Estimates, from a fitted model

Table. ML-estimated Young's modulus [GPa].
Ba2PrTaW3O15 | 114
IrLa$_{2}$ | 48.9
AlB$_{2}$Ni$_{2}$ (Cmmm) | 257
AlI$_{6}$Na$_{3}$ | 13.5
BiH6C5O7 | 24.7
Mo$_{0.91}$Fe$_{0.09}$ | 310
Co$_{16.21}$La$_{2}$Ti$_{0.79}$ | 139
Cl$_{9}$Eu$_{2}$Y | 35.5